Estimates for ideal, clean interfaces

tetragonal LaSF(001) with an orthorhombic RuB$_2$(001) overlayer; surrogate r²SCAN+rVV10 (remark: this method failed a lab check: work of separation); interface separation energy 1.5 J/m2
orthorhombic YGe$_3$(021) with a hexagonal MoN(10-10) overlayer; surrogate r²SCAN+rVV10; interface separation energy 2.5 J/m2
tetragonal Ba$_2$PbO$_4$(001) with a cubic GdSb(100) overlayer; surrogate r²SCAN+rVV10 (remark: this method failed a lab check: work of separation); interface separation energy 1.75 J/m2
cubic AuZn(111) with a cubic MgPd(111) overlayer; surrogate r²SCAN+rVV10; interface separation energy 3.35 J/m2
tetragonal SrS$_2$(100) with a cubic Ir(100) overlayer; surrogate r²SCAN+rVV10 (remark: this method failed a lab check: work of separation); interface separation energy 2.34 J/m2
triclinic HfZrO$_4$(101) [baddeleyite (-101)] with a tetragonal In(001) overlayer; surrogate r²SCAN+rVV10 (remark: this method failed a lab check: work of separation); interface separation energy 0.75 J/m2
cubic BeS(100) with a trigonal PtSe$_2$(0001) overlayer; surrogate r²SCAN+rVV10 (remark: this method failed a lab check: work of separation); interface separation energy 0.37 J/m2
P3121 IrGe4(10-11) on Fm-3m NbN(100); surrogate r²SCAN+rVV10; interface separation energy 1.76 J/m2
rhombohedral AgScO$_2$(11-20) with a cubic LaMg$_2$(111) overlayer; surrogate r²SCAN+rVV10 (remark: this method failed a lab check: work of separation); interface separation energy 2.39 J/m2
trigonal MgO$_2$H$_2$(0001) with a hexagonal MoP(10-11) overlayer; surrogate r²SCAN+rVV10 (remark: this method failed a lab check: work of separation); interface separation energy 0.52 J/m2
Nb(110) in contact with NbB(010) (CrB type); surrogate r²SCAN+rVV10 (remark: this method has passed no lab check, and failed one on pairs that react); work of interfacial separation per unit area 4.44 J/m2
P4/mmm CuAu(110) on Pm-3m ScPt3(110); surrogate r²SCAN+rVV10; interface separation energy 3.51 J/m2
Ca(111) on LiF(110) (rock salt structure); surrogate r²SCAN+rVV10 (remark: this method failed a lab check: a work of adhesion's change between two substrates); work of interfacial separation per unit area 0.59 J/m2
Fm-3m Pt(111) on Pm-3m Ti3AlC(111); surrogate r²SCAN+rVV10; interface separation energy 6.02 J/m2
tetragonal SrAu$_2$O$_4$(100) with a rhombohedral MgCN$_2$(01-12) overlayer; surrogate r²SCAN+rVV10; interface separation energy 1.03 J/m2
trigonal Tm$_2$O$_2$S(0001) with a tetragonal TbVO$_4$(100) overlayer; surrogate r²SCAN+rVV10; interface separation energy 1.16 J/m2
tetragonal Bi$_2$O$_2$Se(103) with a monoclinic TiS$_3$(10-1) overlayer; surrogate r²SCAN+rVV10; interface separation energy 0.53 J/m2
orthorhombic Sr$_2$PdO$_3$(001) with a rhombohedral Bi(0001) overlayer; surrogate r²SCAN+rVV10 (remark: this method failed a lab check: work of separation); interface separation energy 0.39 J/m2
orthorhombic Y$_3$Ge$_4$(001) with a rhombohedral Sb(0001) overlayer; surrogate r²SCAN+rVV10; interface separation energy 0.91 J/m2
Fm-3m Cu(111) on P3221 CaIr2P2(0001); surrogate r²SCAN+rVV10 (remark: this method failed a lab check: work of separation); interface separation energy 2.39 J/m2
tetragonal Nb$_4$N$_5$(100) with a tetragonal Mn$_2$Au(110) overlayer; surrogate r²SCAN+rVV10; interface separation energy 2.2 J/m2
Ce(111) on TaN(11−20) (ε-TaN structure); surrogate r²SCAN+rVV10 (remark: this method has passed no lab check, and failed one on pairs that react); work of interfacial separation per unit area 3.2 J/m2
trigonal Nd$_2$O$_2$S(0001) with a hexagonal MnTe(0001) overlayer; surrogate r²SCAN+rVV10; interface separation energy 0.44 J/m2
Ccce AuSn4(010) on I4/mmm Ca4Bi2O(001); surrogate r²SCAN+rVV10 (remark: this method failed a lab check: work of separation); interface separation energy 0.83 J/m2
P6/mmm LaCu2(0001) on Fm-3m ZrO2(111); surrogate r²SCAN+rVV10 (remark: this method failed a lab check: work of separation); interface separation energy 1.14 J/m2
orthorhombic Y$_4$C$_5$(110) with a hexagonal La(0001) overlayer; surrogate r²SCAN+rVV10; interface separation energy 2.05 J/m2
P6/mmm ThNi2(10-10) on P63/mmc Ho(10-10); surrogate r²SCAN+rVV10; interface separation energy 3.99 J/m2
hexagonal C(0001) with a tetragonal ZrSiSe(001) overlayer; surrogate r²SCAN+rVV10; interface separation energy 0.34 J/m2
Fm-3m Ca(111) on P-3m1 Nd2O2Se(0001); surrogate r²SCAN+rVV10 (remark: this method failed a lab check: work of separation); interface separation energy 1.51 J/m2
tetragonal V$_3$B$_2$(100) with an orthorhombic Y$_3$Ge$_4$(001) overlayer; surrogate r²SCAN+rVV10; interface separation energy 3.24 J/m2
monoclinic MgV$_2$O$_6$(001) with a cubic Ag$_2$O(110) overlayer; surrogate r²SCAN+rVV10; interface separation energy 0.87 J/m2
Cmcm Nb2B3(010) on Pm-3m RbCaF3(110); surrogate r²SCAN+rVV10 (remark: this method failed a lab check: work of separation); interface separation energy 0.83 J/m2